{"compound": "Pd8CuAu3", "space_group": "P1", "system": "Au migration by the vacancy mechanism, path: the easiest", "method": "ML-r²SCAN on a learned potential's paths", "migration barrier [eV]": 1.10}
{"compound": "Sc₈CSe₃S₃", "space_group": "R-3m, rhombohedral", "system": "sulfur diffusion via vacancies, path: the easiest", "method": "ML-r²SCAN on a learned potential's paths", "migration barrier [eV]": 3.06}
{"compound": "Ca₃GeO", "space_group": "Pm-3m, cubic", "system": "calcium interstitial migration, ion charge: 2, path: the easiest", "method": "ML-r²SCAN on a learned potential's paths", "migration barrier [eV]": 0.24}
{"compound": "LiSiB", "space_group": "P6₃mc, hexagonal", "system": "boron interstitial migration, path: the easiest", "method": "ML-r²SCAN on a learned potential's paths", "migration barrier [eV]": 0.78}
{"compound": "CaGaHI₆", "space_group": "Cmc2₁, orthorhombic", "system": "calcium diffusion via vacancies, ion charge: 2, path: the easiest", "method": "ML-r²SCAN+rVV10 on a learned potential's paths", "migration barrier [eV]": 0.94}
{"compound": "La₅Y₂Ga₇O₂₁", "space_group": "R3, rhombohedral", "system": "gallium diffusion via vacancies, ion charge: 3, path: the easiest", "method": "ML-r²SCAN on a learned potential's paths", "migration barrier [eV]": 2.07}
{"compound": "ScS", "space_group": "Pm-3m", "system": "S migration by the interstitial mechanism, path: the easiest", "method": "ML-r²SCAN on a learned potential's paths", "migration barrier [eV]": 0.46}
{"compound": "In₇CoO₁₂", "space_group": "C2/c, monoclinic", "system": "oxygen diffusion via vacancies, ion charge: -2, path: the easiest", "method": "ML-r²SCAN on a learned potential's paths", "migration barrier [eV]": 0.96}
{"compound": "Mg₃SnO", "space_group": "Pm-3m, cubic", "system": "oxygen diffusion via vacancies, ion charge: -2, path: the easiest", "method": "ML-r²SCAN on a learned potential's paths", "migration barrier [eV]": 3.18}
{"compound": "Am₃TmO₆", "space_group": "Ia-3, cubic", "system": "oxygen diffusion via vacancies, ion charge: -2, path: the easiest", "method": "ML-HSE06 on a learned potential's paths", "migration barrier [eV]": 0.79}
{"compound": "BaRu2B6", "space_group": "P-31m", "system": "Ba migration by the interstitial mechanism, charge: 2, path: the easiest", "method": "ML-HSE06 on a learned potential's paths", "migration barrier [eV]": 1.12}
{"compound": "Sr2Al2SiO7", "space_group": "P-421m", "system": "O migration by the vacancy mechanism, charge: -2, path: the easiest", "method": "ML-HSE06 on a learned potential's paths", "migration barrier [eV]": 0.83}